monoclinic ZnRh$_{2}$SiS$_{6}$ in Cc was studied in ML-r2SCAN+rVV10, where its estimated band gap volume deformation potential equals -0.51 eV. Within ML-r2SCAN+rVV10, monoclinic CsTlSiS$_{3}$ in C2/m is found to have an estimated band gap volume deformation potential of 1.50 eV. triclinic Ni$_{7}$Sc$_{2}$O$_{10}$ in P$\bar{1}$ was studied in ML-r2SCAN+U, where its estimated band gap volume deformation potential equals -0.08 eV. Cs2PaF7 in C2/c was studied in ML-r²SCAN, where its estimated band gap volume deformation potential equals -0.24 eV. triclinic BaCaLaSbO$_{6}$ in P$\bar{1}$ was studied in ML-r²SCAN, where its estimated band gap volume deformation potential equals -6.36 eV. tetragonal Zn$_{2}$H$_{7}$C$_{5}$N$_{7}$O$_{3}$ in P4/nmm was studied in ML-r2SCAN+rVV10, where its estimated band gap volume deformation potential equals 1.43 eV. Within ML-r²SCAN, orthorhombic CaSc$_{2}$IrO$_{8}$ in Cmmm is found to have an estimated band gap volume deformation potential of 0.20 eV. rhombohedral ZnMg$_{2}$IrO$_{6}$ in R$\bar{3}$c was studied in ML-r2SCAN+U, where its estimated band gap volume deformation potential equals 1.51 eV. monoclinic KLaAs$_{2}$S$_{7}$ in P2$_{1}$/c was studied in ML-r²SCAN, where its estimated band gap volume deformation potential equals 0.67 eV. Within ML-r2SCAN+U, triclinic Mn$_{3}$V$_{4}$Ge$_{2}$O$_{18}$ in P1 is found to have an estimated band gap volume deformation potential of 2.15 eV. monoclinic SmWO$_{4}$Cl in C2/m was studied in ML-r²SCAN (remark: 4f levels left out), where its estimated band gap volume deformation potential equals -0.73 eV. rhombohedral InMn$_{2}$VO$_{6}$ in R3 was studied in ML-r2SCAN+U, where its estimated band gap volume deformation potential equals 2.35 eV.